Surrogate-model predictions for materials that may not exist (not simulated directly)

Zn2SiF8 (space group C2/m) by ML-DFT-r2SCAN => vibrational free energy at 100 K 61 meV per atom
Mg17Al4In6Pd3 (space group P21/m) by ML-DFT-r2SCAN => 400–700 nm absorption cross section per volume of a sphere in water in the small-particle limit 8.8 μm²/μm³
K8ZrMo6O24 (space group C2/m), (010) surface plane, from the bulk band edges by ML-DFT-HSE06 => conduction band minimum below the vacuum level 2.0 eV
CaRhBi (space group Pnma) by ML-DFT-r2SCAN => reflectance at 550 nm 38 %